Approximate values from a learned model for known or invented materials (not simulated directly)

| Formula | Theory | Remark | Electron Schottky barrier [eV] |
|---|---|---|---|
| P-6m2 TaN(10-10) on P213 RuGe(100) | ML-r2SCAN+rVV10 with HSE06 band edges | this method failed a lab check | 0.35 |
| P-3m1 Sc2C(0001) on Pbca HfO2(010) | ML-r2SCAN+rVV10 with HSE06 band edges | this method failed a lab check | 0.89 |
| I41/amd WB(001) on I-42d ZnSnP2(110) | ML-r2SCAN+rVV10 with HSE06 band edges | this method failed a lab check | 0.68 |
| cubic LaMg2(110)/monoclinic AlNbO4(20-1), coincidence cell 3 | ML-r2SCAN+rVV10 with HSE06 band edges | this method failed a lab check | 0.60 |